Predictions of a model fitted to DFT for real and hypothetical materials:

Calculations on tetragonal Ba₂In₁₂GaHg (P4/mmm) with ML-DFT-r2SCAN yield a V/N of 29.1 Å^3/atom.